Predictions of a model fitted to DFT for possibly hypothetical materials (not calculations).

Crystal; Method; Interfacial energy [J/m2]
ErAu₂ on top of β-Ga₂O₃(100); ML-r2SCAN; -2.5
Er on AlN(000-1); ML-r2SCAN; 0.2
VPt on top of 6H-SiC(0001̄); ML-r2SCAN; 1.3
Zr₃Cu₄Si₂ on top of ZnS(001); ML-r2SCAN; -0.1
WSi2 on 3C-SiC(001); ML-r2SCAN; 2.5
Hf₅Si₃ on top of Si(001), with Ba segregation; ML-r2SCAN; 0.9
ScAl₃ on top of diamond(111); ML-r2SCAN; 2.8
Mg2Cu on AlN(0001); ML-r2SCAN; 1.6
Pd₂Ga on top of InP(110); ML-r2SCAN; 0.7
ZrGe₂ on top of CdZnTe₂(110); ML-r2SCAN; 0.6
MoB on top of GaN(0001); ML-r2SCAN; 2.3
Rh₂P on top of AlAs(001); ML-r2SCAN; 1.0
W₂B on top of ZnTe(110); ML-r2SCAN; 2.2
FeNi₃ on top of Ge(001); ML-r2SCAN; 1.2
ScPd₂Ga on top of AlN(0001̄); ML-r2SCAN; 1.4
Os on top of diamond(111); ML-r2SCAN; 4.3